# Properties predicted by machine learning for materials that may not exist

* CaAu2Zn in C2/m: ML-DFT (r2SCAN) incompressibility 72 GPa
* O6P2Sr in C2/c: ML-DFT (r2SCAN) incompressibility 51 GPa
* Ge3Li5P2Rb5Sn3 in P31m: ML-r2SCAN+rVV10 incompressibility 23 GPa
* Ca3Cd2As2Te2 in R-3m: ML-r2SCAN+rVV10 incompressibility 49 GPa
* HfZr2NiIr2Al3 in Amm2: ML-DFT (r2SCAN) incompressibility 169 GPa
* AsCuLiO4 in I-4: ML-DFT (r2SCAN) incompressibility 70 GPa
* Pd3Sn5 in R-3m: ML-DFT (r2SCAN) incompressibility 92 GPa
* Al4As11Ga8Si in Cmm2: ML-DFT (r2SCAN) incompressibility 72 GPa
* Sr2AlWO6 in I4/mmm: ML-r2SCAN+U incompressibility 184 GPa
* C14H18Cl2Ge2O2 in P-1: ML-r2SCAN+rVV10 incompressibility 11 GPa
* EuTm9Zn17Ru3 in Amm2: ML-DFT (r2SCAN) incompressibility 84 GPa
* CuMoPd6 in P4/mmm: ML-DFT (r2SCAN) incompressibility 197 GPa
* BaSb2Sn3 in C2/m: ML-r2SCAN+rVV10 incompressibility 38 GPa
* Al9Ir2Sr in P6/mmm: ML-DFT (r2SCAN) incompressibility 95 GPa
* CuSiTe3 in P42/mnm: ML-r2SCAN+rVV10 incompressibility 26 GPa
* Rh3SbSr2 in P63/mmc: ML-DFT (r2SCAN) incompressibility 101 GPa
* B16V15Zr in Pm: ML-DFT (r2SCAN) incompressibility 280 GPa
* ZrSnSe3 in R-3m: ML-DFT (r2SCAN) incompressibility 23 GPa
* Zr4Rh3Cu in Pmmm: ML-DFT (r2SCAN) incompressibility 161 GPa
* AlBiMnSe4 in P-1: ML-r2SCAN+rVV10 incompressibility 30 GPa
* Zr5In2Ga3Co in P4/m: ML-DFT (r2SCAN) incompressibility 111 GPa
* Cl6CsRb2Tl in R-3: ML-r2SCAN+rVV10 incompressibility 17 GPa
* O2Pr2Sb in I4/mmm: ML-DFT (PBEsol) incompressibility 67 GPa
* Pd4Sb5Sr in P-421m: ML-r2SCAN+rVV10 incompressibility 88 GPa